ML estimates for possibly hypothetical materials (not simulated directly)

[ML-DFT-r2SCAN] hexagonal Y2Ni12Si7 (10-10) surface in No. 174: r²SCAN ΔE_ads(H) = -0.82 eV
[ML-DFT-r2SCAN] Y5O in C2/c, (11-1) surface: surface energy γ = 1.02 J/m^2
[ML-r²SCAN+rVV10 with HSE06 band edges] AlAs(111)A/AlNbO4(20-1) interface: VBM of the film relative to the substrate = 3.04 eV
[ML-DFT-HSE06] tetragonal Cu12Ge3Te4Se8 in No. 121: estimated band gap = 0.32 eV
[ML-r²SCAN+rVV10] amorphous Ta85Zr9Ga6 oxide (remark: a learned potential made the glass): density = 7.23 g/cm3
[ML-DFT-r2SCAN] 6H-SiC(0001) covered by Na: energy per unit interface area = 1.94 J/m^2
[ML-DFT-HSE06] tetragonal NaNiAlF6 in No. 102: high-frequency relative permittivity = 2.01
[ML-DFT-r2SCAN] a-ZrO2-WO3 (molar ratio 58:42) (remark: a learned potential made the glass): static dielectric constant ε0 = 16.0